Throughout this document, values are a machine-learned model's estimates of what the named functional would produce, not calculations or measurements. Some random noise has been added.

For an interface between Hf and SiGe(100) containing a single zinc interstitial (remark: an idealized interface), we find the estimated r²SCAN bulk-to-interface segregation energy to be -1.83 eV.
The estimated r²SCAN result for the solute segregation energy (energy with the dopant at its preferred interface site less that with it in the semiconductor) of an interstitial scandium atom at the interface between Nb and Si(110) (remark: an idealized interface) is about -2.4 eV.
For the segregation energy per atom (most stable interface position minus a position inside the semiconductor) of substitutional arsenic on the Ge site in the interfacial region of Gd<sub>3</sub>Si<sub>5</sub> (AlB2 type with ordered vacancies)/Ge(111) (remark: an idealized interface), estimated r²SCAN yields -0.92 eV.
Property: segregation energy (dopant energy at the best interface site minus that inside the semiconductor); system: the Hf<sub>5</sub>Ge<sub>3</sub> (Mn5Si3 type)/Si(111) interface with an extra oxygen atom between lattice sites (remark: an idealized interface); estimated r²SCAN value: about -1.93 eV.
Using estimated r²SCAN, we find that the interfacial segregation energy for the LaRh<sub>3</sub>/Si(111) interface with the antimony-on-Si substitution (remark: an idealized interface) is about -1.3 eV.
Evaluating the segregation energy (minimum dopant energy over interface sites minus its energy within the semiconductor) for the O_i defect at the interface of HfGe<sub>2</sub> on Si(110) (remark: an idealized interface) with estimated r²SCAN gives -0.83 eV.
Going by estimated r²SCAN, the interface segregation energy (referenced to the dopant inside the semiconductor, negative if the best interface site attracts it) for the Sn_Ge substitutional defect at the plane of contact between Ag and Ge(100) (remark: an idealized interface) should be about -0.55 eV.
The predicted segregation energy (negative when the best interface site is more stable than a site inside the semiconductor) for interstitial nitrogen at the interface of Ag<sub>3</sub>Sb on Si(111) (remark: an idealized interface), using estimated r²SCAN, is -1.48 eV.
The estimated r²SCAN prediction for the dopant segregation energy of a substitutional tin atom at the interface between Pd<sub>2</sub>Ge (Fe2P type) and SiGe(100) (remark: an idealized interface) is about -0.3 eV.
Result for interstitial iron placed at the ScRh<sub>3</sub> (relaxed from COD 2310176)-on-Si(110) interface (remark: an idealized interface), estimated r²SCAN level, interface segregation energy (lowest-energy interface site minus semiconductor bulk site): -2.69 eV.
Modelling the NbAu<sub>2</sub>/Si(111) interface with an interstitial cobalt atom (remark: an idealized interface) with estimated r²SCAN, one finds that the segregation energy per atom (most stable interface position minus a position inside the semiconductor) is -1.5 eV.
Using estimated r²SCAN, we find that the interfacial segregation energy for nitrogen substituting for Si in the interfacial region of Na/SiGe(100) (remark: an idealized interface) is about -0.9 eV.
The segregation energy for one niobium atom in an interstitial position in the interfacial region of a-B<sub>0.9</sub>Hf<sub>0.1</sub>O<sub>1.55</sub>/Si(100) (remark: an idealized interface; a learned potential made the glass), according to estimated r²SCAN, is 0.5 eV.
Using estimated r²SCAN, we find that the energy of segregation (dopant at the optimal interface site minus dopant in the semiconductor) for CoSi<sub>2</sub> on SiGe(100) with the Pt_i defect at the interface (remark: an idealized interface) is -2.21 eV.
Using estimated r²SCAN, we find that the segregation energy (final minus initial energy as the dopant leaves the semiconductor interior for the best interface site) for an interface between Zr<sub>5</sub>Si<sub>3</sub> and Ge(110) containing the chlorine interstitial (remark: an idealized interface) is -3.9 eV.
The best-site segregation energy (interface minus semiconductor interior) that estimated r²SCAN assigns to the B_Si substitutional defect at the SiGe(110) face beneath a layer of Ti<sub>3</sub>Rh<sub>5</sub> (relaxed from COD 1523696) (remark: an idealized interface) is about -0.2 eV.
In this work, the segregation energy (energy change on moving the dopant from inside the semiconductor to its most stable interface site) for an interstitial cobalt atom at the plane of contact between Ti<sub>2</sub>In<sub>5</sub> and Si(111) (remark: an idealized interface) at the estimated r²SCAN level is -2.2 eV.
Result for a single scandium interstitial at an interface site in the LaGe/Si(110) stack (remark: an idealized interface), estimated r²SCAN level, bulk-to-interface transfer energy (dopant energy at the best interface site minus that in the semiconductor): -2.11 eV.
